1. P63/mmc NiSb(10-10) on Pm-3m BaSnO3(110): ML-r2SCAN+rVV10 closest atomic contact across the interface 2.0 Å
2. BaCdO₇Si₂Sr (P2₁, monoclinic): ML-r2SCAN meta-GGA ωLO,max at Γ 1056 cm-1
3. CaFeO₄P (Pnma, orthorhombic): ML-r2SCAN+U and HSE06 sub-bandgap reflectance 0.07
4. O₄Sr₂V (I4/mmm, tetragonal): ML-r2SCAN+U volume per atom 13 Å³ per atom
5. Li6WO6 (R-3): ML-r2SCAN meta-GGA predicted aV (lowest direct gap) -1.4 eV
6. TeGe3O9 (Cc): ML-r2SCAN+U specific heat cv at 298 K 0.47 J g⁻¹ K⁻¹
7. As₂BaCu₂O₈ (C2, monoclinic): ML-r2SCAN shifted to the HSE06 gap E_onset (direct absorption, α = 10/μm) 4.3 eV
8. Mg2PoSe (I-42d): ML-r2SCAN+rVV10 and r2SCAN highest infrared intensity among the vibrational modes 377 km/mol
9. In₂O₅Sn (Cmcm, orthorhombic), T = 300 K: ML-r2SCAN meta-GGA off-diagonal contribution to lattice thermal conductivity in percent 4
10. As₃GePt₄Sr₂ (Pmmn, orthorhombic): ML-r2SCAN meta-GGA figure of merit ρλ along the optimal transport axis 13 ×10⁻¹⁶ Ω m²
11. InLi₅Te₃ (Cmcm, orthorhombic): ML-r2SCAN shifted to the HSE06 gap birefringence Δn at long wavelengths 0.14
12. In₃Lu₅ (P6₃/mcm, hexagonal): ML-r2SCAN meta-GGA imaginary part of the interband dielectric function at 0.5 eV 53